ML-r2SCAN+rVV10 with HSE06 band edges gives the HfSiO4(100) (zircon type)/Ir(111) interface an E_c − E_F at the interface of 3.27 eV.
ML-r2SCAN+rVV10 with HSE06 band edges predicts that the Y2SiO5(−111) (X2 oxyorthosilicate type)/Cu3Au(111) interface has an E_c − E_F at the interface of 3.21 eV.
ML-r2SCAN+rVV10 with HSE06 band edges gives the CaO(110) (rock salt type)/CuPd(110) interface an E_c − E_F at the interface of 2.59 eV.
ML-r2SCAN+rVV10 with HSE06 band edges gives Fe(110) on AlPO4(10−12) (berlinite structure) an E_c − E_F at the interface of 2.87 eV.
ML-r2SCAN+rVV10 with HSE06 band edges predicts that the BaO-terminated BaZrO3(001) (cubic perovskite type)/Os(0001) interface has an E_c − E_F at the interface of 2.42 eV.
ML-r2SCAN+rVV10 with HSE06 band edges gives NiAl(110) on Y2O3(110) (bixbyite structure) an E_c − E_F at the interface of 2.09 eV.
ML-r2SCAN+rVV10 with HSE06 band edges predicts that the TiO2(101) (anatase structure)/Sb(0001) interface has an E_c − E_F at the interface of 0.30 eV.
ML-r2SCAN+rVV10 with HSE06 band edges gives the ZnAl2O4(001) (spinel type)/Au(001) interface an E_c − E_F at the interface of 2.98 eV.
ML-r2SCAN+rVV10 with HSE06 band edges predicts that the LaScO3(100) (orthorhombic perovskite type)/Pb(111) interface has an E_c − E_F at the interface of 2.36 eV.
ML-r2SCAN+rVV10 with HSE06 band edges gives the ZnO(10−10) (wurtzite type)/Sb(0001) interface an E_c − E_F at the interface of 0.42 eV.
ML-r2SCAN+rVV10 with HSE06 band edges predicts that the CaZrO3(001) (orthorhombic perovskite type)/Ni(001) interface has an E_c − E_F at the interface of 1.85 eV.
ML-r2SCAN+rVV10 with HSE06 band edges predicts that In(101) on GeO2(0001) (quartz structure) has an E_c − E_F at the interface of 0.19 eV.